# Output of a DFT surrogate

| crystal | space group | system | theory | remark | result |
|---|---|---|---|---|---|
| Ti2InRh | No. 123 | - | ML-r2SCAN | - | predicted bandgap energy 0.0 eV |
| Ta3Ir3Bi2 | No. 182 | - | ML-r2SCAN | - | ωp 2.4 eV |
| Ni4SnN3O5 | P-42m | - | ML-r²SCAN+U | - | heat of formation -0.6 eV per atom |
| GaAlSeS2 | No. 9 | neutral sulfur-site vacancy (VS), S-rich regime | ML-r²SCAN+rVV10 | - | formation energy 2.4 eV |
| Cu | - | Mo in dilute solid solution | ML-r2SCAN | - | heat of solution with respect to the pure elemental solute 2.0 eV |
| LaSiGeRh2 | No. 115 | (0 0 1) facet | ML-r2SCAN | - | γ_surf 1.4 J m-2 |
| TlZnCoF6 | No. 15 | temp. 300 K | ML-r²SCAN+U | - | κL (isotopically pure) 1.0 W/m-K |
| I41/amd Mo2N(001) on Pnma BaSi2O5(100) | - | - | ML-r²SCAN+rVV10 with HSE06 band edges | this method failed a lab check | Schottky barrier Φn 1.5 eV |
| monolayer SnSe on PdBi2 | - | - | ML-r²SCAN+rVV10 | - | work per unit area to rigidly separate the interface 0.5 J m-2 |
| Co3Ru on amorphous HfSiO4 | - | - | ML-r2SCAN | a learned potential made the glass; this method failed a lab check | effective work function 4.5 eV |
| Zn9H10O3 | P21 | - | ML-r²SCAN+rVV10 | - | predicted bandgap energy 1.6 eV |
| Ca2Ag4ZnGa3 | No. 115 | - | ML-r2SCAN | - | predicted bandgap energy 0.0 eV |